Estimates, from a fitted model

# ML-estimated Debye temperature [K]; ML-estimated linear thermal expansivity [×10⁻⁶ K⁻¹]; ML-estimated room-temperature thermal conductivity [W/m·K]; ML-estimated volume per atom [Å³]
RbIn5S8 (C2/m): 226 15 1.46 23.8
TiAgSb2: 251 15 13.6 21.2
LuW2: 265 6.5 23.6 19.24
CaSnHf: 248 13 5.6 25.8
TaMo: 323 6.5 114 16.64
Nb3P: 377 7.7 5.8 16.25
LaSr0.14Ba0.86NiO4: 354 13 3.16 13.91
MnCr2SnS6: 310 11 1.89 18.91